ML-r2SCAN predicts that SrIrGa2 (Pmmn) has an interband ε$_2$ at 2 eV of 14.5. ML-r2SCAN predicts that Mg$_2$Zn$_5$Ge$_{15}$Pt$_3$Au (P-4, No. 81) has an interband ε$_2$ at 2 eV of 25.0. ML-r2SCAN+rVV10 predicts that Pr$_2$TiF$_2$ (P-3m1, No. 164) has an interband ε$_2$ at 2 eV of 14.9. ML-r2SCAN gives La$_{18}$Zr$_2$Fe$_3$Co$_7$Pt$_6$ (R3, No. 146) an interband ε$_2$ at 2 eV of 22.5. ML-r2SCAN predicts that Zn2Pd4Hf3 (P-1) has an interband ε$_2$ at 2 eV of 16.2. ML-r2SCAN gives Hf2Nb3Ge4 (Pnma) an interband ε$_2$ at 2 eV of 19.3. ML-r2SCAN predicts that Sr$_3$Zn$_2$PdRh (R-3, No. 148) has an interband ε$_2$ at 2 eV of 12.2. ML-r2SCAN gives Sr$_3$MnAl$_2$Zn$_{10}$Ir$_4$ (R-3m, No. 166) an interband ε$_2$ at 2 eV of 16.6. ML-r2SCAN+rVV10 gives La$_3$AsP$_2$ (P31m, No. 157) an interband ε$_2$ at 2 eV of 7.5. ML-r2SCAN gives Mo$_6$CoAu (Pm-3, No. 200) an interband ε$_2$ at 2 eV of 35.7. ML-r2SCAN gives SrIr$_2$InSn (P4/nmm, No. 129) an interband ε$_2$ at 2 eV of 18.2. ML-r2SCAN gives Ca$_2$ZnAl$_2$ (C2/m, No. 12) an interband ε$_2$ at 2 eV of 16.9. ML-r2SCAN gives Ni2CoPt (I-4m2) an interband ε$_2$ at 2 eV of 27.6. ML-r2SCAN gives MoNi$_3$Al$_2$ (P6/mmm, No. 191) an interband ε$_2$ at 2 eV of 17.1. ML-r2SCAN predicts that Zr$_3$Pt$_2$ (P4/mbm, No. 127) has an interband ε$_2$ at 2 eV of 20.9. ML-r2SCAN gives La$_{13}$Ta$_9$Ga$_{48}$P$_4$Pd$_6$ (P4/mmm, No. 123) an interband ε$_2$ at 2 eV of 26.4. ML-r2SCAN gives Sr$_3$Zn$_2$In$_4$ (C2/m, No. 12) an interband ε$_2$ at 2 eV of 19.9. ML-r2SCAN gives YCo$_2$SiN (Cmcm, No. 63) an interband ε$_2$ at 2 eV of 17.1. ML-r2SCAN gives Sr$_3$Ag$_9$Sb$_2$ (Immm, No. 71) an interband ε$_2$ at 2 eV of 15.8. ML-r2SCAN gives EuCu2Sb2 (P4/nmm) an interband ε$_2$ at 2 eV of 14.1. ML-r2SCAN gives LaTi$_3$Cu$_2$GeN$_2$ (P-3m1, No. 164) an interband ε$_2$ at 2 eV of 18.2. ML-r2SCAN gives Ca$_2$PdPtAl$_4$ (Amm2, No. 38) an interband ε$_2$ at 2 eV of 10.3. ML-r2SCAN predicts that La$_{20}$ZrSc$_3$Ag$_{16}$ (P4$_2$/mmc, No. 131) has an interband ε$_2$ at 2 eV of 14.1. ML-r2SCAN gives La$_5$InGa$_4$ (P4/mmm, No. 123) an interband ε$_2$ at 2 eV of 23.5.